MgSc<sub>2</sub>S<sub>4</sub> (110)/RbB (011) (Immm) interface; ML-r²SCAN+rVV10 with HSE06 band edges; valence band offset (MgSc<sub>2</sub>S<sub>4</sub> relative to RbB) -2.06 eV
O<sub>4</sub>SeZn (F-43m, no. 216), point defect O<sub>i</sub>; ML-r²SCAN with HSE06 band edges (remark: further charges may be stable); transition level ε(+1/0) measured from the VBM 1.48 eV